Values estimated by a neural network for materials that may not exist (not first-principles results)

ML-r2SCAN shifted to the HSE06 gap gives Rb$_2$TaOF$_5$ (I4mm) a n(589 nm) of 1.52. ML-r2SCAN shifted to the HSE06 gap gives Ho$_3$InSi$_4$O$_{14}$ (P2$_1$/c) a n(589 nm) of 1.77. ML-r2SCAN+rVV10 shifted to the HSE06 gap predicts that Ag$_6$IrRuBr$_6$Cl$_6$ (P-1) has a n(589 nm) of 2.25. ML-r2SCAN+rVV10 shifted to the HSE06 gap predicts that Rb2KZnCl5 (I4/mcm) has a n(589 nm) of 1.65.